These calculated values have been blurred a little, so none is exact.

For migration of the B interstitial in β-Si3N4 (-1 charge state), the approximate HSE06 barrier to migration in the [0 0 1] direction is 1.26 eV.
For reference, the approximate r²SCAN migration barrier for 3D percolation for migration of the Au interstitial in zinc-blende GaP (+1 charge state) is 0.65 eV.
Q: What is the approximate r²SCAN migration barrier for 3D percolation for Cu migration by the vacancy mechanism in CdTe (F-43m, zinc-blende, on Cd's site, paired with a vacancy of Cd, charge -2, unpaired electrons: 1)? A: about 1.09 eV.
The migration barrier within the (0 0 1) plane that approximate r²SCAN assigns to N migration by the interstitial mechanism in MoS2 (P63/mmc, bulk 2H, charge -1) is about 2.3 eV.
For vacancy-assisted diffusion of substitutional B on Ga sites in wurtzite GaN (-3 charge state), we find the approximate HSE06 migration barrier for 3D percolation to be about 1.8 eV.
The approximate HSE06 migration barrier for 3D percolation for migration of the Cl interstitial in garnet Al5Y3O12 (+1 charge state) is about 1.71 eV.
